At the ML-r2SCAN+rVV10 level, Pt (111)/MoSi2 (110) (molybdenum disilicide structure) (remark: this method failed a lab check) shows a work of separation of 4.66 J/m².